Machine-learning estimates, not calculations

Au(110)/ZrAl$_{3}$(001) | estimated r2SCAN+rVV10 | work of separation W$_{sep}$ 3.09 J/m2
YPt$_{3}$(110)/ZnAl$_{2}$S$_{4}$(110) | estimated r2SCAN+rVV10 (remark: this method failed a lab check: work of separation) | work of separation W$_{sep}$ 1.97 J/m2
LuIr$_{2}$(100)/Ti$_{6}$Ge$_{5}$(010) | estimated r2SCAN+rVV10 | work of separation W$_{sep}$ 3.88 J/m2
Pmn21 WTe2(001) on I4/m CsAgO(110) | estimated r2SCAN+rVV10 (remark: this method failed a lab check: work of separation) | work of separation W$_{sep}$ 0.37 J/m2
Co$_{2}$MnGa(100)/ZrIr$_{3}$(100) | estimated r2SCAN+rVV10 | work of separation W$_{sep}$ 6.6 J/m2
Ta$_{2}$AlC(0001)/CrO$_{2}$(101) | estimated r2SCAN+rVV10 | work of separation W$_{sep}$ 4.34 J/m2
Cu$_{3}$Sn(100)/TiO$_{2}$(101) [I4$_{1}$/amd] | estimated r2SCAN+rVV10 (remark: this method failed a lab check: work of separation) | work of separation W$_{sep}$ 0.47 J/m2
Be(0001) on MoO3(100) (molybdite structure) | estimated r2SCAN+rVV10 (remark: this method failed a lab check: a work of adhesion's change between two substrates) | work of separation W$_{sep}$ 2.58 J/m2
Ta$_{2}$O$_{5}$(111)–Au(001) interface | estimated r2SCAN+rVV10 (remark: this method failed a lab check: a work of adhesion's change between two substrates) | work of separation W$_{sep}$ 0.57 J/m2
WC(10$\bar{1}$0)/ThSe(100) | estimated r2SCAN+rVV10 | work of separation W$_{sep}$ 3.42 J/m2
Pd$_{4}$S(001)/TmIn$_{3}$(100) | estimated r2SCAN+rVV10 | work of separation W$_{sep}$ 3.46 J/m2
P63/mmc Co(0001) on Pnnm NiSb2(010) | estimated r2SCAN+rVV10 | work of separation W$_{sep}$ 2.03 J/m2